All results below come from a machine-learned surrogate that estimates what the named method would give; none is a calculation or measurement. Some random noise has been added.

Q: What is the estimated r2SCAN dopant segregation energy (best interface site relative to the semiconductor interior, negative if the interface is preferred) for C at a site normally held by Ge at the Ge(001) face beneath a layer of YSi (remark: an idealized interface)? A: -1.4 eV.
For a single Pd interstitial at the Y5Ge3/Ge(111) interface (remark: an idealized interface), we find the estimated r2SCAN interfacial segregation energy to be about -2.7 eV.
The entry for As on the Si sublattice at the interface of Si(001) with an overlayer of ScPd2Ga (relaxed from COD 1523491) (remark: an idealized interface) records the estimated r2SCAN dopant segregation energy as -0.7 eV.
The entry for the amorphous Tm0.7Al0.3O0.91N0.39/SiGe3(001) heterointerface hosting a substitutional Se atom (remark: an idealized interface; a learned potential made the glass) records the estimated r2SCAN bulk-to-interface segregation energy as about -2.7 eV.
In the case of an extra N atom between lattice sites at the Ru2Si/Ge(111) interface (remark: an idealized interface), the energy of segregation (dopant at the optimal interface site minus dopant in the semiconductor) from estimated r2SCAN is -2.1 eV.
In estimated r2SCAN, the interfacial segregation energy (energy at the preferred interface site, taking the semiconductor interior as zero) associated with N at an interstitial site at the Ge(111) face beneath a layer of Zr2Si (remark: an idealized interface) is -4.2 eV.
Estimated r2SCAN dopant segregation energy (best interface site relative to the semiconductor interior, negative if the interface is preferred) for substitutional Zn on the Si site at the interface that Si(111) forms with TiB2 (remark: an idealized interface): -1.2 eV.
For the segregation energy of the YGa2/Si(111) interface with Se on a host lattice site (remark: an idealized interface), estimated r2SCAN yields -2.3 eV.
Going by estimated r2SCAN, the best-site segregation energy for an interface between amorphous La0.6Sc0.4O1.5 and SiGe(001) containing a single Nb interstitial (remark: an idealized interface; a learned potential made the glass) should be -1.3 eV.
For a single B atom replacing Si at the interface of Mg2La on Si(111) (remark: an idealized interface), the minimum segregation energy (interface minus semiconductor interior, at the most favourable site) expected from estimated r2SCAN is -0.7 eV.
Note that the estimated r2SCAN segregation energy (dopant energy at the best interface site minus that inside the semiconductor) for Nb3Ir (relaxed from COD 4124664) on Si(111) with Fe at an interstitial site at the interface (remark: an idealized interface) is -1.46 eV.
For interstitial H at the buried interface of Sb-covered SiGe(001) (remark: an idealized interface), estimated r2SCAN gives the best-site segregation energy as -1.1 eV.
System: one H atom in an interstitial position at the interface of Rh2Ge on Si(001) (remark: an idealized interface); functional: estimated r2SCAN; solute segregation energy (energy with the dopant at its preferred interface site less that with it in the semiconductor): -1.39 eV.
The estimated r2SCAN number for the segregation energy (final minus initial energy as the dopant leaves the semiconductor interior for the best interface site) of a single Mn interstitial at the junction of amorphous Sc0.9Si0.1O1.55 and Ge(001) (remark: an idealized interface; a learned potential made the glass) is about -1.1 eV.
Our estimated r2SCAN estimate of the segregation energy (dopant energy at the best interface site minus that inside the semiconductor) for an interstitial Pt atom at the interface between PdGe (MnP type) and Ge(111) (remark: an idealized interface) is -2.0 eV.
In this work, the best-site segregation energy for the Ti interstitial at the interface of Ge(001) with an overlayer of TaRu (relaxed from COD 1523017) (remark: an idealized interface) at the estimated r2SCAN level is -1.92 eV.
Density functional theory with estimated r2SCAN puts the dopant segregation energy (positive if the dopant prefers the semiconductor interior to every interface site) for a single O interstitial sitting between the Nb3Ge film and the Ge(111) surface (remark: an idealized interface) at -1.36 eV.
Estimated r2SCAN predicts the interface segregation energy (lowest-energy interface site minus semiconductor bulk site) for one N atom in an interstitial position at the interface between Ni2Ge and Si(110) (remark: an idealized interface) to be about -1.91 eV.
